Machine-learning estimates for real and hypothetical materials:

formula	symmetry	system	functional	work function [eV]
(11-20) Al3 N1 Zr5 surface	No. 193	-	ML-r2SCAN	4.4
(110) Ge1 Nb4 Pd1 surface	No. 124	-	ML-r2SCAN	4.0
(113) Cu3 La8 Li1 N4 Ru4 surface	No. 123	-	ML-r2SCAN+rVV10	2.7
(021) Al3 La2 Pd4 surface	No. 12	-	ML-r2SCAN	3.3
MoCo	P21/m	(20-1) surface	ML-r2SCAN	4.6
Ca2MgO	R-3m	(10-14) surface	ML-PBEsol	2.8
(001) C6 Ti2 W3 Zr4 surface	No. 6	-	ML-r2SCAN+rVV10	3.8
Y2Fe3ZnHg2	Pmmm	(001) surface	ML-r2SCAN+rVV10	3.9
(001) Ga1 Sr1 surface	No. 62	-	ML-r2SCAN	2.6
V3Pd	P4/nmm	(110) surface	ML-r2SCAN	4.5
Os7As17	C2/m	(11-1) surface	ML-r2SCAN	4.9
(010) In1 Rh1 Sc1 surface	No. 63	-	ML-r2SCAN	4.0
(10-1) Cu3 Ti1 Zn2 surface	No. 10	-	ML-r2SCAN	4.4
(111) Cd3 Na2 Y2 surface	No. 139	-	ML-r2SCAN+rVV10	3.0
ZrMnSi2	Cmcm	(150) surface	ML-r2SCAN	4.1
HgSnBi2	R-3m	(11-26) surface	ML-r2SCAN+rVV10	4.2